{"formula": "In0.125Ga0.875As0.1875Sb0.8125/In0.1875Al0.625Ga0.1875As0.25Sb0.75 interface grown on In0.48Ga0.52As(001)", "xc": "ML-HSE06 + SOC", "remark": "this method failed a lab check", "conduction band discontinuity ΔEc (positive if higher in In0.1875Al0.625Ga0.1875As0.25Sb0.75) [eV]": 0.26}
{"formula": "GdTi5", "sg": "F-43m", "xc": "ML-r2SCAN", "remark": "without LO-TO splitting", "ω_max(Γ) [cm^-1]": 252}
{"formula": "lanthanum manganese bismuth oxide (La9Mn2Bi3O20)", "sg": "#11", "xc": "ML-HSE06, on the structure from r²SCAN", "clamped-ion dielectric permittivity ε(∞)": 4.29}
{"formula": "Ti-Mg compound Ti2Mg", "sg": "#189", "xc": "ML-r2SCAN", "bulk modulus B [GPa]": 81}
{"formula": "(100)-oriented ScZn4InGa2Cu4 surface", "sg": "#99", "xc": "ML-RPBE", "oxygen adsorption energy calculated with the RPBE functional [eV]": -1.20}
{"formula": "Ca2LaYGa2O8", "sg": "#26", "xc": "ML-r2SCAN", "bulk modulus B [GPa]": 138}
{"formula": "tetragonal WO3(001) with a cubic TiN(100) overlayer", "xc": "ML-r²SCAN+rVV10 with HSE06 band edges", "remark": "this method failed a lab check", "electron barrier height [eV]": -0.75}
{"formula": "a-SiC0.23N0.122 (2.342 g/cm3)", "xc": "ML-r²SCAN+rVV10", "remark": "a learned potential made the glass", "E-modulus [GPa]": 137}
{"formula": "Ti(0001) on TeO2(101) (paratellurite structure)", "xc": "ML-r²SCAN+rVV10 with HSE06 band edges", "electron barrier height [eV]": 1.63}
{"formula": "alpha-Bi2Ti4O11", "case": "H_i, in the growth regime where the defect forms most readily", "xc": "ML-r²SCAN with HSE06 band edges", "remark": "further charges may be stable", "defect formation energy at mid-gap [eV]": 0.03}
{"formula": "LiBe", "sg": "Fd-3m", "xc": "ML-r2SCAN", "αV/3 at 300 K [ppm/K]": 25.7}
{"formula": "SmCrO4Cl", "sg": "#12", "xc": "ML-r2SCAN", "remark": "without LO-TO splitting", "ω_max(Γ) [cm^-1]": 996}
{"formula": "CeZn2AgSe3O", "sg": "#156", "case": "O_i", "xc": "ML-r²SCAN with HSE06 band edges", "remark": "further charges may be stable", "charge-state transition level (+/0) referenced to the VBM [eV]": 0.34}
{"formula": "rubidium aluminum oxide (Rb3AlO3)", "sg": "#14", "case": "(010) face, from the bulk band edges", "xc": "ML-HSE06", "ionization potential [eV]": 3.28}
{"formula": "PbAs4S7", "sg": "Pmn21", "case": "As vacancy", "xc": "ML-r²SCAN with HSE06 band edges", "remark": "further charges may be stable", "charge-state transition level (0/-) referenced to the VBM [eV]": 0.77}
{"formula": "sodium lithium oxide (NaLi17O9)", "sg": "#44", "case": "O_i, in the growth regime where the defect forms most readily", "xc": "ML-r²SCAN with HSE06 band edges", "remark": "further charges may be stable", "defect formation energy at mid-gap [eV]": 1.27}
{"formula": "palladium platinum selenide (PdPtSe2)", "sg": "#148", "xc": "ML-HSE06", "predicted bandgap energy [eV]": 0.22}
{"formula": "rhombohedral AgScO2(01-12)/rhombohedral CaCO3(10-11)", "xc": "ML-r²SCAN+rVV10", "remark": "this method failed a lab check", "interface separation energy [J/m^2]": 0.88}
{"formula": "strontium copper oxide (Sr3Cu2O5)", "sg": "#71", "case": "at a temperature of 300 K", "xc": "ML-r2SCAN", "κ_lat without phonon-isotope scattering [W/m-K]": 7.5}
{"formula": "ordered Cd0.125Zn0.875P2", "sg": "#7", "xc": "ML-r²SCAN+rVV10", "average lattice thermal conductivity κL at 300 K without isotope scattering (Boltzmann transport equation, r2SCAN) [W/m-K]": 8.2}
{"formula": "scandium platinum arsenide (ScPt5As)", "sg": "#123", "xc": "ML-r2SCAN", "intrinsic resistivity at 300 K [μΩ-cm]": 17.7}
{"formula": "scandium cadmium antimonide (ScCdSb2)", "sg": "#129", "case": "(111) face", "xc": "ML-r²SCAN+rVV10", "electron work function [eV]": 4.30}
{"formula": "NbB on diamond(110)", "xc": "ML-r²SCAN with HSE06 band edges", "remark": "this method failed a lab check", "electron barrier height [eV]": 4.34}
{"formula": "HfHTeBr", "sg": "#160", "case": "temperature: 300", "xc": "ML-r²SCAN+rVV10", "average lattice thermal conductivity κL at 300 K without isotope scattering (Boltzmann transport equation, r2SCAN) [W/m-K]": 14.1}